{"compound": "melt-quenched amorphous Hf0.64Al0.36O1.687N0.089", "method": "ML-r2SCAN+rVV10", "remark": "a learned potential made the glass", "formation energy E_f [eV atom⁻¹]": -3.46}
{"compound": "lanthanum rhodate", "space_group": "R3c", "system": "at 300 K", "method": "ML-DFT-r2SCAN", "isotopically pure lattice thermal conductivity [W/m-K]": 6.2}
{"compound": "Na3GeSe3", "space_group": "C2/m", "method": "ML-r2SCAN+rVV10", "electron effective mass [mₑ]": 0.55}
{"compound": "a-Be0.6Zr0.4O1.4/1L-WSe2 stack", "method": "ML-r2SCAN with hybrid band edges", "remark": "a learned potential made the glass; this method failed a lab check", "conduction band offset E_c(Be0.6Zr0.4O1.4) − E_c(WSe2) [eV]": 1.84}
{"compound": "InSb3CSe8", "space_group": "P21", "system": "(100) surface plane, from the bulk band edges", "method": "ML-r2SCAN+rVV10", "E_vac − E_VBM [eV]": 5.49}
{"compound": "junction between In0.75Ga0.25As and Al0.125Ga0.875Sb, strained to InP (001)", "method": "ML-HSE06 + SOC", "remark": "this method failed a lab check", "valence band offset E_v(In0.75Ga0.25As) − E_v(Al0.125Ga0.875Sb) [eV]": -0.72}
{"compound": "K(O2)F4", "space_group": "P-1", "method": "ML-r2SCAN+rVV10", "remark": "without LO-TO splitting", "maximum zone-center phonon frequency (no LO-TO splitting) [cm^-1]": 1413}
{"compound": "TiSiS2", "space_group": "P3m1", "method": "ML-DFT-HSE06", "estimated band gap E_g [eV]": 0.00}
{"compound": "calcium gallium oxide (CaGa4O7)", "space_group": "C2/c", "system": "Ca diffusing interstitially, ion charge: 2, path: the easiest", "method": "ML-r2SCAN on a learned potential's paths", "migration energy ΔE_m [eV]": 0.74}
{"compound": "Pnma Ni2Si(001) on Cmcm SnSe(010)", "method": "ML-r2SCAN+rVV10 with HSE06 band edges", "remark": "this method failed a lab check", "n-type SBH [eV]": 0.10}
{"compound": "calcium aluminum arsenide (Ca3Al2As4)", "space_group": "C2/c", "system": "Ge_As", "method": "ML-r2SCAN+rVV10 with HSE06 band edges", "remark": "further charges may be stable", "(0/-) CTL above the VBM [eV]": 0.25}
{"compound": "amorphous Dy0.7Zn0.3O1.35 on monolayer WS2", "method": "ML-r2SCAN with hybrid band edges", "remark": "a learned potential made the glass; this method failed a lab check; 4f levels left out", "conduction band offset E_c(Dy0.7Zn0.3O1.35) − E_c(WS2) [eV]": 2.34}
{"compound": "bismuth selenite", "space_group": "P21/c", "system": "N_O", "method": "ML-DFT-HSE06", "remark": "further charges may be stable", "(0/-) CTL above the VBM [eV]": 1.52}
{"compound": "crystalline Re3Cr on top of a-ZrO2, with 7 interfacial O atoms per nm²", "method": "ML-DFT-r2SCAN", "remark": "a learned potential made the glass", "unrelaxed W_ad [J m⁻²]": 2.24}
{"compound": "Zr5Te3S", "space_group": "P63/mcm", "system": "(11-22) surface plane", "method": "ML-DFT-PBEsol", "workfunction [eV]": 3.64}
{"compound": "lithium chromium vanadium oxide (Li4Cr3VO8)", "space_group": "P2/m", "method": "ML-r2SCAN+U", "remark": "without LO-TO splitting", "maximum zone-center phonon frequency (no LO-TO splitting) [cm^-1]": 661}